Surrogate-model predictions

NaCl-type ThGe (100) on top of tetragonal Cu2ZnGeSe4 (001) / surrogate r2SCAN+rVV10 (remark: this method failed a lab check: work of separation) / ideal work of separation 1.16 J/m^2
Pm-3m LaCd(100) on Fd-3m YIr2(111) / surrogate r2SCAN+rVV10 / ideal work of separation 3.35 J/m^2
α-AlAsO4 (10-12) on top of cubic BeS (100) / surrogate r2SCAN+rVV10 / ideal work of separation 2.01 J/m^2
hexagonal Ru (0001) on top of tetragonal ZnSnP2 (110) / surrogate r2SCAN+rVV10 (remark: this method failed a lab check: work of separation) / ideal work of separation 2.82 J/m^2